Estimated by a model fitted to DFT

We ran ML-HSE06 on hafnium-site rhenium neighboring hafnium-site boron in HfO2 (space group Pca2_1) and found that its E_bind ((B_Hf-Re_Hf)^1- formed from B_Hf^1- + Re_Hf^0, energy released on pairing) is 0.31 eV.